Estimates for ideal, clean interfaces

Task: estimate the ML-estimated r²SCAN+rVV10 result for CuZn(110)/PdSi(011) (MnP type) (remark: this method has passed no lab check, and failed one on pairs that react).
Answer: ideal work of separation 2.32 J/m²

Task: estimate the ML-estimated r²SCAN+rVV10 result for a LaSe(100)/CdSiAs$_{2}$(110) junction (remark: this method failed a lab check: work of separation).
Answer: ideal work of separation 1.35 J/m²

Task: estimate the ML-estimated r²SCAN+rVV10 result for R-3c Ga2O3(10-11) on P42/mnm MnF2(100).
Answer: ideal work of separation 0.99 J/m²

Task: estimate the ML-estimated r²SCAN+rVV10 result for Ir(001)/MgCO$_{3}$(10$\bar{1}$4) (calcite type) (remark: this method failed a lab check: a work of adhesion's change between two substrates).
Answer: ideal work of separation 0.65 J/m²

Task: estimate the ML-estimated r²SCAN+rVV10 result for a CuGaSe$_{2}$(103)/Sr$_{2}$Sn(100) junction.
Answer: ideal work of separation 1.45 J/m²

Q: What does ML-estimated r²SCAN+rVV10 give for a TaN(10$\bar{1}$0) [P$\bar{6}$m2]/TlI(010) junction (remark: this method failed a lab check: work of separation)?
A: The ideal work of separation is 0.42 J/m².

Q: What does ML-estimated r²SCAN+rVV10 give for a NdB$_{6}$(111)/HfSe$_{2}$(0001) junction (remark: this method failed a lab check: work of separation)?
A: The ideal work of separation is 0.46 J/m².

Task: estimate the ML-estimated r²SCAN+rVV10 result for a LaZn(111)/rhombohedral Al$_{2}$O$_{3}$(0001) junction (remark: this method failed a lab check: work of separation).
Answer: ideal work of separation 2.08 J/m²

Q: What does ML-estimated r²SCAN+rVV10 give for a Nd$_{2}$O$_{2}$Se(0001)/CuInO$_{2}$(01$\bar{1}$2) junction?
A: The ideal work of separation is 1.22 J/m².

Q: What does ML-estimated r²SCAN+rVV10 give for P213 RhSi(110) on R-3m NaScO2(10-14) (remark: this method failed a lab check: work of separation)?
A: The ideal work of separation is 1.1 J/m².

Task: estimate the ML-estimated r²SCAN+rVV10 result for Cmmm CdUO4(010) on P63mc CdS(11-20).
Answer: ideal work of separation 0.48 J/m²

Task: estimate the ML-estimated r²SCAN+rVV10 result for P4/mmm Ba2Nb5O9(001) on F-43m CuI(100) (remark: this method failed a lab check: work of separation).
Answer: ideal work of separation 0.95 J/m²

Task: estimate the ML-estimated r²SCAN+rVV10 result for I4/mmm Ba2ZrS4(001) on F-43m GaAs(100).
Answer: ideal work of separation 0.62 J/m²

Task: estimate the ML-estimated r²SCAN+rVV10 result for a PtTe(0001)/CrB(111) junction.
Answer: ideal work of separation 1.33 J/m²

Task: estimate the ML-estimated r²SCAN+rVV10 result for Fm-3m Au(100) on Fm-3m YB12(100).
Answer: ideal work of separation 2.21 J/m²

Q: What does ML-estimated r²SCAN+rVV10 give for a MgAg(100)/Hf$_{5}$Ge$_{3}$(0001) junction?
A: The ideal work of separation is 2.52 J/m².

Task: estimate the ML-estimated r²SCAN+rVV10 result for a Ca$_{3}$V$_{2}$O$_{8}$(100)/CdCN$_{2}$(01$\bar{1}$2) junction.
Answer: ideal work of separation 1.06 J/m²

Q: What does ML-estimated r²SCAN+rVV10 give for a LuRh$_{2}$(100)/cubic CdSe(100) junction (remark: this method failed a lab check: work of separation)?
A: The ideal work of separation is 1.89 J/m².

Task: estimate the ML-estimated r²SCAN+rVV10 result for I4/mcm TiSb2(101) on P-421c Pd4Se(100).
Answer: ideal work of separation 3.23 J/m²

Task: estimate the ML-estimated r²SCAN+rVV10 result for Al(001) on Mo-ended Mo3Si(110) (A15 structure) (remark: this method has passed no lab check, and failed one on pairs that react).
Answer: ideal work of separation 4.43 J/m²

Q: What does ML-estimated r²SCAN+rVV10 give for F-43m GaSb(110) on Pbcn MgTe2O5(110)?
A: The ideal work of separation is 0.54 J/m².

Q: What does ML-estimated r²SCAN+rVV10 give for P4/nmm ZrS(001) on P-43m Cu3TaS4(100) (remark: this method failed a lab check: work of separation)?
A: The ideal work of separation is 0.71 J/m².

Task: estimate the ML-estimated r²SCAN+rVV10 result for a Ta(100)/NaI(100) junction (remark: this method failed a lab check: work of separation).
Answer: ideal work of separation 0.47 J/m²

Q: What does ML-estimated r²SCAN+rVV10 give for an In(001)/TiSi(110) junction?
A: The ideal work of separation is 1.68 J/m².